Values estimated by a neural network for materials that may not exist (not first-principles results).

According to ML-r2SCAN+rVV10 with HSE06 band edges, Cu3Au(111) on ZnAl2O4(001) (spinel structure) has an electron barrier of 2.74 eV.
At the ML-r²SCAN level, OsW$_{3}$B$_{4}$(10-1) surface [Pm] shows a surface energy of 2.68 J/m².
According to ML-r2SCAN+rVV10, a neutral Sb vacancy defect (VSb) in ordered GaSb$_{0.5}$As$_{0.5}$ [Pmc2$_{1}$] (in the antimony-rich limit) has a defect formation energy of 2.88 eV.
According to ML-r²SCAN, BaLa2Ir [R-3m] (remark: without LO-TO splitting) has a top optical phonon of 143 cm⁻¹.